Rough figures, taken from calculations and perturbed at random.

The unrelaxed work of adhesion obtained with approximate r2SCAN+rVV10 for the W(100)–monolayer PtSe$_2$ interface (remark: the sheet didn't stay whole) is 4.55 J/m2.
The approximate r2SCAN data give the E$_b$ (solute–vacancy, positive = attractive) for diffusion of Al-site Pt via Al vacancies in Al as 0.1 eV.
In the approximate r2SCAN description of the In$_{0.5}$Al$_{0.5}$As/In$_{0.5}$Ga$_{0.5}$As(001) interface, the conduction band offset (In$_{0.5}$Al$_{0.5}$As relative to In$_{0.5}$Ga$_{0.5}$As) is about 0.6 eV.
Note on Al0.375Ga0.625As0.1875Sb0.8125/InAs on InAs0.9375P0.0625(001): conduction band offset (InAs relative to Al$_{0.375}$Ga$_{0.625}$As$_{0.1875}$Sb$_{0.8125}$) with approximate HSE06+SOC is -1.32 eV.
What does approximate r2SCAN give for the migration barrier for 3D diffusion of diffusion of Ta-site Re via Ta vacancies in bcc Ta (Im$\bar{3}$m, No. 229)? 2.4 eV.
In the approximate r2SCAN description of the Cd-for-Al or Cd-for-Ga substitution at the heterointerface of Al$_{0.5}$Ga$_{0.5}$As on (001)-oriented GaAs (impurity sheet density 0.78×10¹⁴ cm⁻²), the energy of segregation to the interface from within Al$_{0.5}$Ga$_{0.5}$As is 0.01 eV.
For the valence band offset (Si$_{0.5}$Ge$_{0.5}$ relative to Si) for the Si$_{0.5}$Ge$_{0.5}$/Si(001) interface (remark: the alloy is an ordered stand-in), the approximate HSE06 value is 0.28 eV.
